ML-r²SCAN+rVV10 gives amorphous As27Bi8Sb10Te55 (remark: a learned potential made the glass) a density ρ of 5.7 g/cm^3.

ML-r²SCAN+rVV10 with HSE06 band edges predicts that the Pt2B(0001)/CuSbS2(001) interface (remark: this method failed a lab check) has an n-type SBH of 0.7 eV.